crystal; theory; interface energy [J/m²]
Sm on SiGe(001); ML-DFT (r2SCAN); -2.4
interface between LaS and AlAs (001); ML-DFT (r2SCAN); 0.5
interface between NbTe2 and In2AsP (001); ML-DFT (r2SCAN); 0.7
Sc on AlN(10-10); ML-DFT (r2SCAN); -0.2